The following values are all machine-learning estimates of the named functional's results, rather than calculations or measurements. Some random noise has been added.

According to surrogate r2SCAN meta-GGA, the interfacial work of separation (both surfaces relaxed, impurity retained by the one that binds it more strongly) for K(110) on WSi2(001) with silicon at an areal density of 4.1 nm^-2 between them (remark: not checked against measurements) equals about 1.07 J m⁻².
The value we adopt for the surrogate HSE06 hybrid DFT complex binding energy (sum of the two neutral formation energies minus that of the neutral pair) of the Sc_Mo substitutional defect and an adsorbed lithium atom on neighbouring sites in 1L MoSe2 is 1.8 eV.
Here the minimum segregation energy (interface minus semiconductor interior, at the most favourable site) for an extra tungsten atom between lattice sites at the interface of Si(001) with an overlayer of TiB (remark: an idealized interface) is given by surrogate r2SCAN meta-GGA as about -2.54 eV.
For the complex binding energy for neutral pair from neutral constituents (positive if bound) for a zinc–yttrium defect pair (Zn_i–Y_Ga) in InGaZnO4 (P2/m, #10, ordered arrangement of the alloy atoms), the surrogate HSE06 hybrid DFT value is 0.4 eV.
The entry for a complex of a Sr substitutional on Al and Ag in an interstitial position in wurtzite aluminum nitride (P6_3mc, #186) records the surrogate HSE06 hybrid DFT pairing energy for neutral pair from neutral constituents (energy released on pairing) as 5.5 eV.
Within the surrogate r2SCAN+rVV10 approximation, the relaxed work of separation (impurity left on the energetically preferred surface) for the interface between Cu(001) and Al-terminated V2AlC(0001) containing aluminum at 11.9 atoms per nm² (remark: this method has passed no lab check, and failed one on pairs that react) takes the value 2.6 J m⁻².
For interstitial Al next to interstitial Ta in zinc-blende SiGe (F-43m, an ordered alloy), we find the surrogate HSE06 hybrid DFT binding energy (neutral pair from neutral constituents, positive = bound) to be 1.0 eV.
The value we adopt for the surrogate HSE06 hybrid DFT complex binding energy (> 0 is attractive) for neutral pair from neutral constituents of a chlorine–iron defect pair (Cl$_{Si}$–Fe$_{i}$) in silicon-I is 2.3 eV.
Using surrogate HSE06 hybrid DFT, we find that the binding energy (positive if they attract) (between neutral defects) for the complex formed by a vanadium interstitial defect and a nickel interstitial defect in Si-I is about 1.07 eV.
For a nearest-neighbor In(Al)–Pt(Al) pair in θ-Al2O3 (C2/m), the association energy (isolated defects minus complex) for neutral defects expected from surrogate HSE06 hybrid DFT is 0.62 eV.
The E_bind (neutral defects, positive if bound) that surrogate HSE06 hybrid DFT assigns to the complex formed by bromine incorporated on the germanium sublattice and interstitial copper in zinc-blende Si0.5Ge0.5 (ordered alloy) is about 1.5 eV.
Within the surrogate r2SCAN+rVV10 approximation, the relaxed separation work (lower of the values for leaving the impurity on the film or on the substrate) for a layer of Pd(111) on a substrate of C-terminated WC(0001) with chlorine at a dose of 6.8e14 cm^-2 sandwiched between them (remark: this method has passed no lab check, and failed one on pairs that react) takes the value 1.25 J m⁻².
Q: What is the surrogate r2SCAN meta-GGA interface segregation energy (lowest-energy interface site minus semiconductor bulk site) for a substitutional aluminum atom at the Si(111) face beneath a layer of Pt2Si (ThH2 type) (remark: an idealized interface)? A: -0.7 eV.
